Machine-learning estimates for known or invented materials.

crystal & space group & method & m$_{e}$* [m_e] \\
\hline
Ca$_{24}$GeBi$_{3}$Sb$_{6}$As$_{4}$P$_{2}$ & #14 & ML-r2SCAN+rVV10 & 0.80 \\
PdZnAgF$_{6}$ & #44 & ML-r²SCAN & 3.4 \\
C4H3N3S & P61 & ML-r2SCAN+rVV10 & 5.4 \\
KPd2Se3 & R-3m & ML-r2SCAN+rVV10 & 0.35 \\
Be2TeS & P-4m2 & ML-r²SCAN & 0.36 \\
CdBeNa$_{4}$K$_{4}$S$_{3}$O$_{3}$ & #2 & ML-r²SCAN & 0.40 \\
CsBeHg6I7 & R-3m & ML-r2SCAN+rVV10 & 0.39 \\
Cs$_{2}$SiAl$_{4}$S$_{9}$ & #5 & ML-r2SCAN+rVV10 & 0.77 \\